It is known that LaTa2Rh2 (P4/nmm, no. 129) has an ML-estimated Debye temperature θ_D of 170 K.

It is known that NNb6Si6 (P6/mmm, no. 191) has an ML-estimated Debye temperature θ_D of 570 K.

It is known that BaLa3Mn2Cd9P11 has an ML-estimated Debye temperature θ_D of 250 K.